Wherever a method is named below, the value is a machine-learned estimate of what it would give, not a calculation or measurement. Some random noise has been added.

Surrogate r2SCAN meta-GGA | the H_i defect at the interface that SiGe (110) forms with Zr5Ge3 (remark: an idealized interface) | interface segregation energy (referenced to the dopant inside the semiconductor, negative if the best interface site attracts it) | -1.1 eV
Estimated segregation energy per dopant atom for the O interstitial at the interface of SiGe (110) with an overlayer of V5Si3 (remark: an idealized interface) (surrogate r2SCAN meta-GGA): about -1.4 eV.
Within the surrogate r2SCAN meta-GGA approximation, the energy of segregation (dopant at the optimal interface site minus dopant in the semiconductor) for the VB (relaxed from COD 2107291)/Ge (001) heterointerface hosting an interstitial Pd atom (remark: an idealized interface) takes the value -1.92 eV.
Going by surrogate r2SCAN meta-GGA, the interfacial segregation energy (energy at the preferred interface site, taking the semiconductor interior as zero) for one S atom in place of a host Si atom in the interfacial region of ReSi/SiGe (001) (remark: an idealized interface) should be about -2.4 eV.
System: an interstitial Mn atom in the interfacial region of CoSi/Ge (001) (remark: an idealized interface); functional: surrogate r2SCAN meta-GGA; interface segregation energy: about -3.2 eV.
The table lists the surrogate r2SCAN meta-GGA interface segregation energy (referenced to the dopant inside the semiconductor, negative if the best interface site attracts it) for a single S interstitial at the buried interface of Hf3Si2-covered Si (111) (remark: an idealized interface) as -2.3 eV.
The surrogate r2SCAN meta-GGA data give the segregation energy (energy change on moving the dopant from inside the semiconductor to its most stable interface site) for a single Ag interstitial placed at the amorphous SiO1.22N0.52-on-Si (001) interface (remark: an idealized interface; a learned potential made the glass) as -1.48 eV.
Surrogate r2SCAN meta-GGA bulk-to-interface transfer energy (dopant energy at the best interface site minus that in the semiconductor) for an interstitial vanadium atom at the SiGe (001) face beneath a layer of amorphous ScTaO4 (remark: an idealized interface; a learned potential made the glass): -1.8 eV.
Checked the surrogate r2SCAN meta-GGA dopant segregation energy for S at a site normally held by Si at the interface of YIn3 (relaxed from COD 1539399) on Si (001) (remark: an idealized interface) and got -2.5 eV.
We report the surrogate r2SCAN meta-GGA segregation energy for the Si-on-Ge substitution at the plane of contact between Yb and Ge (111) (remark: an idealized interface) as 0.1 eV.
If surrogate r2SCAN meta-GGA is used for one Cu atom in an interstitial position at the interface of Si (001) with an overlayer of NbAl3 (remark: an idealized interface), the resulting segregation energy (final minus initial energy as the dopant leaves the semiconductor interior for the best interface site) is -1.07 eV.
Surrogate r2SCAN meta-GGA | the Mn interstitial sitting between the W film and the SiGe (001) surface (remark: an idealized interface) | segregation energy (negative when the best interface site is more stable than a site inside the semiconductor) | -2.2 eV
At the surrogate r2SCAN meta-GGA level, the dopant segregation energy for vanadium at an interstitial site at the boundary between Ge (001) and a film of Pt (fcc) (remark: an idealized interface) is -2.1 eV.
